# ML estimates for known or invented materials (not first-principles results)

With ML-r²SCAN, we obtain for Ce2H4S [R-3m] a Young's modulus of 111 GPa.
With ML-r2SCAN+rVV10 shifted to the HSE06 gap, we obtain for PaY3Rb3S4O4 [P2_12_12] a refractive index at 589 nm (along c) of 2.0.
Calculations on amorphous Sb20Se61S19 with ML-r2SCAN+rVV10 (remark: a learned potential made the glass) yield a mean coordination of 2.
Calculations on Sc2Mg2O [Fd-3m] with ML-r²SCAN yield a widest phonon gap of 38 cm-1.
With ML-r2SCAN+rVV10, we obtain for Ta4Al12Cd3Sb13S4 [C2/m] a Debye temperature of the mean phonon frequency of 353 K.
Calculations on non-crystalline Al/Ba-doped HfO2 (9 cation % Al and 6 cation % Ba) with ML-r2SCAN with HSE06's shift (remark: a learned potential made the glass; this method failed a lab check) yield a refractive index at 633 nm of 2.03.
With ML-r2SCAN+rVV10, we obtain for Ba5Sb3F [I4/mcm] a distance to the next valence band of 0.00 eV.
With ML-r²SCAN, we obtain for BaSrSc2Rh4 [P4/mmm] a cohesive energy of 4.7 eV/atom.
Calculations on amorphous Nb94Ni6 oxynitride with 5% N with ML-r2SCAN with HSE06's shift (remark: a learned potential made the glass; this method failed a lab check) yield a refractive index at 633 nm of 2.20.
Calculations on a film of cubic NiAl (110) on tetragonal PbClF (001), fit 2 with ML-r2SCAN+rVV10 yield an interface dipole of 0.1 eV.
With ML-r²SCAN, we obtain for Ga8Zn2Pt [C2/m] a volume of 18 Å³ per atom.
Calculations on Mo3GaNaO8 [P6_3mc] with ML-r2SCAN+U yield a hole mass (along c) of 12 m_e.
With ML-HSE, we obtain for La3SbO6 [Cmc21] a reflectance below the gap of 0.12.
With ML-r²SCAN, we obtain for Sc5TeS5 [C2/m] a longitudinal sound speed of 6.3 km/s.
Calculations on Ca2Se3O8 [C2/c] with ML-r²SCAN yield a r2SCAN gap without the coupling of 4.4 eV.
Calculations on Ce2PoO2 [Aea2] with ML-r²SCAN yield an isochoric specific heat at 298 K of 0.22 J/(g K).